ML-r2SCAN meta-GGA gives Rh/Al site exchange in orthorhombic Rh$_3$In$_5$Al$_5$Y (Pmc2$_1$, #26) (charge: 0) an energy to exchange two nearby atoms of 1.85 eV.
ML-r2SCAN meta-GGA predicts that Ni/Ca site exchange in monoclinic CuNi$_3$Ca$_3$ (P2/c, #13) (charge: 0) has an energy to exchange two nearby atoms of 2.45 eV.
ML-r2SCAN meta-GGA gives Cd/Si site exchange in orthorhombic Cd$_2$SiO$_4$ (Pnma, #62) (charge: 0) an energy to exchange two nearby atoms of 4.85 eV.
ML-r2SCAN meta-GGA gives In/Ga site exchange in cubic ordered Ga$_{0.875}$In$_{0.125}$P (F$\bar{4}$3m, #216) (charge: 0) an energy to exchange two nearby atoms of -0.05 eV.
ML-r²SCAN+rVV10 gives Mn/S site exchange in hexagonal MnS (P6$_3$/mmc, #194) (charge: 0) an energy to exchange two nearby atoms of 8.44 eV.
ML-r2SCAN meta-GGA gives Cu/Sr site exchange in monoclinic PdCuSrO$_3$ (C2/m, #12) (charge: 0) an energy to exchange two nearby atoms of 2.62 eV.
ML-r2SCAN meta-GGA predicts that Co/W site exchange in orthorhombic CoWP (Pnma, #62) (charge: 0) has an energy to exchange two nearby atoms of 2.01 eV.
ML-r2SCAN meta-GGA gives Li/As site exchange in rhombohedral Li$_7$AsO$_6$ (R3, #146) (charge: 0) an energy to exchange two nearby atoms of 3.33 eV.
ML-r²SCAN+U gives Co and V on each other's sites in Tm2V2CoO7 (P-3m1) (charge: 0) an energy to exchange two nearby atoms of 1.01 eV.
ML-r2SCAN meta-GGA predicts that Mo and Cu on each other's sites in Mo6Cu7 (R-3m) (charge: 0) has an energy to exchange two nearby atoms of 1.09 eV.
ML-r2SCAN meta-GGA predicts that S/Sc site exchange in orthorhombic Sc$_4$SeS$_4$ (C222$_1$, #20) (charge: 0) has an energy to exchange two nearby atoms of 6.70 eV.
ML-r2SCAN meta-GGA gives Ge/Pt site exchange in orthorhombic Pt$_4$Y$_3$Ge$_4$ (Immm, #71) (charge: 0) an energy to exchange two nearby atoms of 1.02 eV.
ML-r2SCAN meta-GGA gives Cu and As on each other's sites in Cu2As2O7 (I-4) (charge: 0) an energy to exchange two nearby atoms of 3.15 eV.
ML-r2SCAN meta-GGA gives Rh/V site exchange in rhombohedral V$_{15}$Ge$_2$Rh$_3$ (R3m, #160) (charge: 0) an energy to exchange two nearby atoms of 0.06 eV.
ML-r2SCAN meta-GGA predicts that Hf/Fe site exchange in cubic Hf$_4$FeS$_8$ (F$\bar{4}$3m, #216) (charge: 0) has an energy to exchange two nearby atoms of 1.17 eV.
ML-r2SCAN meta-GGA predicts that Ga/Ta site exchange in hexagonal TaGaO$_2$ (P6$_3$/mmc, #194) (charge: 0) has an energy to exchange two nearby atoms of 4.11 eV.
ML-r²SCAN+U predicts that Ge/Gd site exchange in cubic Gd$_2$GeO$_4$ (Fd$\bar{3}$m, #227) (charge: 0) has an energy to exchange two nearby atoms of 2.14 eV.
ML-r2SCAN meta-GGA gives Al/Sc site exchange in monoclinic ordered Sc$_{0.125}$Al$_{0.875}$N (Cm, #8) (charge: 0) an energy to exchange two nearby atoms of -0.69 eV.
ML-r²SCAN+U gives Ga and Al on each other's sites in Ca4Ga7AlO16 (P21) (charge: 0) an energy to exchange two nearby atoms of 0.07 eV.
ML-r²SCAN+rVV10 predicts that Li/Sr site exchange in orthorhombic SrLi$_2$S$_2$ (Pnma, #62) (charge: 0) has an energy to exchange two nearby atoms of 1.98 eV.
ML-r²SCAN+rVV10 predicts that C/O site exchange in triclinic C$_{13}$H$_{10}$ClNO$_3$S (P$\bar{1}$, #2) (charge: 0) has an energy to exchange two nearby atoms of 2.51 eV.
ML-r2SCAN meta-GGA predicts that Pb and Os on each other's sites in Sc2OsPb (Fm-3m) (charge: 0) has an energy to exchange two nearby atoms of 1.02 eV.
ML-r²SCAN+U predicts that Sc and Mn on each other's sites in Sc3Ti12Mn3Mo3O34 (Imma) (charge: 0) has an energy to exchange two nearby atoms of -0.27 eV.
ML-r²SCAN+rVV10 gives Rh and Se on each other's sites in Ge2Rh2Se3S3 (I-42m) (charge: 0) an energy to exchange two nearby atoms of 3.14 eV.
ML-r2SCAN meta-GGA predicts that Li/Y site exchange in tetragonal YLi$_4$Ge$_2$ (P4$_2$/mnm, #136) (charge: 0) has an energy to exchange two nearby atoms of 1.30 eV.
ML-r2SCAN meta-GGA predicts that Zn and Pt on each other's sites in ZnPt3 (Pm-3m) (charge: 0) has an energy to exchange two nearby atoms of 0.81 eV.
ML-r2SCAN meta-GGA predicts that Ge/Fe site exchange in orthorhombic Fe$_2$GeS$_4$ (Pna2$_1$, #33) (charge: 0) has an energy to exchange two nearby atoms of 1.36 eV.
ML-r2SCAN meta-GGA gives Al and Ru on each other's sites in RuPt9Al2 (P4/mmm) (charge: 0) an energy to exchange two nearby atoms of -0.18 eV.
ML-r²SCAN+U predicts that Pu/Lu site exchange in orthorhombic PuLuO$_3$ (Pnma, #62) (charge: 0) has an energy to exchange two nearby atoms of 0.80 eV.
ML-r2SCAN meta-GGA gives La/Ta site exchange in hexagonal LaTa$_2$N (P6$_3$/mmc, #194) (charge: 0) an energy to exchange two nearby atoms of 3.31 eV.
ML-r²SCAN+rVV10 gives Cd and Mg on each other's sites in Mg4CdTe5 (P3m1) (charge: 0) an energy to exchange two nearby atoms of -0.12 eV.
ML-r2SCAN meta-GGA gives In/Ti site exchange in cubic InTi$_3$As (Pm$\bar{3}$m, #221) (charge: 0) an energy to exchange two nearby atoms of 1.76 eV.